Surrogate-model predictions

Formula; System; Theory; Binding energy (positive if they attract) (Cu_i(+1) + K_i(+1) → Cu_i–K_i(+2)) [eV]
baddeleyite-type hafnium oxide; Cu–K complex (Cu(i)–K(i)); ML-predicted HSE; -0.02